At the ML-r²SCAN+rVV10 level, Cs5BrF4 in C2/m shows a hole density of states mass of 8.5 m_e.
According to ML-r²SCAN+rVV10, calcium sulfide (CaS3) in Pc has a hole density of states mass of 1.25 m_e.
According to ML-r²SCAN, CaZrGe2O7 in C2 has a hole density of states mass of 4.2 m_e.
At the ML-r²SCAN+rVV10 level, LiRb2RuCl6 in P-3m1 shows a hole density of states mass of 7.9 m_e.